Predictions of a model fitted to DFT for known or invented materials (not first-principles results).

[ML-r²SCAN] Zr2SiN4 (space group P21/m): low-frequency dielectric constant = 28.4